| Compound | Space group | Method | Formation energy [eV/atom] |
|---|---|---|---|
| GdN6Sn4 | No. 166 | ML-DFT (r2SCAN) | -0.15 |